# Learned estimates of DFT results for possibly hypothetical materials

We ran ML-r²SCAN on orthorhombic Pt$_{6}$GeSb (Pmm2) and found that its average interband dielectric loss factor ε″ over the 800–2500 nm band is 39.6.